These calculated values have been blurred a little, so none is exact

Formula & Space group & Case & Functional & Remark & Result \\
\hline
zinc-blende gallium arsenide & - & (In$_\text{Ga}$ + As$_\text{Ga}$) complex & approximate HSE06 & - & ε(2+/1+) − E$_v$ 0.94 eV \\
anatase (titanium dioxide) & - & (Vac$_\text{Ti}$ + Vac$_\text{O}$) complex & approximate HSE06 & the host may rearrange around v_O–v_Ti(+1) & ε(1+/2-) − E$_v$ 1.97 eV \\
monoclinic hafnium oxide & No. 14 & (N$_\text{i}$ + N$_\text{i}$) complex & approximate HSE06 & - & ε(2+/0) − E$_v$ 1.79 eV \\
alpha-alumina & No. 167 & (Vac$_\text{Al}$ + Ca$_\text{Al}$) complex & approximate HSE06 & Ca_Al–v_Al(0) can rearrange into a lower defect; Ca_Al–v_Al(-1) can rearrange into a lower defect; Ca_Al–v_Al can rearrange into a lower defect & ε(0/1-) − E$_v$ 1.83 eV \\